- ErPd2Si in Pnma: ML-r2SCAN (remark: 4f levels left out) predicted band gap 0.00 eV
- CsBi9Sb4P2S24 in P21, at 300 K: ML-r²SCAN+rVV10 isotopically pure lattice thermal conductivity 0.46 W/m-K
- Cr4Tl2O9 in No. 165: ML-r²SCAN+U enthalpy of formation -1.88 eV/atom
- amorphous Si89Au11 oxide: ML-r²SCAN+rVV10 (remark: a learned potential made the glass) elastic modulus (E) 65 GPa
- PdGa5 on an InGaAs2 (110) substrate: ML-r2SCAN interfacial energy γ 0.47 J m⁻²
- ErGa2 on an AlN (10-10) substrate: ML-r2SCAN interfacial energy γ 1.68 J m⁻²
- ErFe2Al2C in No. 123: ML-r2SCAN plasma frequency ωp 2.77 eV
- Zr5Te4 on a 3C-SiC (110) substrate: ML-r²SCAN with HSE06 band edges (remark: this method failed a lab check) barrier height ΦBn 0.48 eV
- amorphous Ta/Al-doped La2O3 (17 cation % Ta and 4 cation % Al): ML-r²SCAN with HSE06's shift (remark: a learned potential made the glass; this method failed a lab check) predicted Tauc bandgap Eg 5.05 eV
- Li2PdAs2O7 in No. 74: ML-r2SCAN predicted band gap 1.45 eV
- Sr3Dy2O5Br2 in No. 139: ML-HSE06 (remark: 4f levels left out) predicted band gap 5.03 eV
- face-centered cubic Pd, dilute Cu solute: ML-r2SCAN enthalpy of dissolution of the solute from its elemental form -0.19 eV
- Ti4Al2Ga2Fe5B2 in P4/mbm: ML-r2SCAN bulk modulus B 146 GPa
- C9H14N4O in P-1: ML-HSE06 predicted band gap 4.59 eV
- amorphous Zr53Sr47 oxide: ML-r²SCAN+rVV10 (remark: a learned potential made the glass) elastic modulus (E) 85 GPa
- GaAs0.1875P0.8125/In0.0625Al0.9375P on AlP(001): ML-HSE06+SOC (remark: this method failed a lab check) VBM of the first layer relative to the second layer 0.67 eV